Output of a DFT surrogate for known or invented materials

ML-r²SCAN with HSE06 band edges predicts that the NiSi2/β-Ga2O3(-201) contact (remark: this method failed a lab check) has an E_c − E_F at the interface of -0.06 eV.
an ML model of a learned potential predicts that amorphous germanium-arsenic-selenium-sulfur (21 at.% Ge, 10 at.% As, 14 at.% Se and 55 at.% S) has a ρ_mass of 2.81 g/cm3.
ML-PBEsol predicts that Cu2La2Pr4Ga (I4/mmm) has a shear modulus G of 19.1 GPa.
ML-r²SCAN with HSE06's shift gives amorphous germanium-tellurium-selenium (14 at.% Ge, 53 at.% Te and 33 at.% Se) (remark: a learned potential made the glass; this method failed a lab check) a predicted Tauc gap of 0.83 eV.
ML-r²SCAN+rVV10 predicts that a-Hf-Sc-Ta-O (cation ratio Hf:Sc:Ta = 51:25:24) (remark: a learned potential made the glass) has an elastic modulus of 133 GPa.
ML-HSE06 + spin-orbit coupling gives InxGa1−xAs (x = 0.3125)/AlAs1−xPx (x = 0.6875) on GaAs(001) (remark: this method failed a lab check) a valence band offset (In0.3125Ga0.6875As relative to AlAs0.3125P0.6875) of 0.91 eV.
ML-r2SCAN gives WOsBe (Pnma) a plasma energy of 3.56 eV.
ML-r²SCAN+rVV10 predicts that AuAlP12N22 (Pm) has an incompressibility of 166 GPa.
ML-DD-RSH-CAM gives a N dopant on an O site in garnet-type Ca3In2Si3O12 (remark: further charges may be stable) a trap level E_t − E_v (1-/0) of 4.51 eV.
ML-r2SCAN gives Fe4CoNi4Te (I4/m) an incompressibility of 140 GPa.
ML-r2SCAN predicts that WIr on ZnS(001) has an interface energy E_int of 1.80 J m⁻².
ML-r2SCAN predicts that the (31-3) surface of Rh5N2 (C2/c) has a work function of 5.03 eV.
ML-HSE06 gives C6H6AgNO4 (P21/c) a predicted bandgap of 3.50 eV.
ML-r²SCAN with HSE06's shift predicts that a-Ta26.88Al2.99B2.32Ca1O48.1N18.71 (remark: a learned potential made the glass; this method failed a lab check) has a predicted Tauc gap of 3.58 eV.
an ML model of a dielectric-dependent hybrid + spin-orbit coupling gives PbTiO3/PbHfxGe1−xO3 (x = 0.25) on LSAT(001) (remark: this method failed a lab check) a valence band offset (PbTiO3 relative to PbHf0.25Ge0.75O3) of 0.44 eV.
ML-r²SCAN+rVV10 with HSE06 band edges gives CuGaSe2(101) with a Sr2NI(10-14) overlayer a valence band offset (Sr2NI relative to CuGaSe2) of 0.05 eV.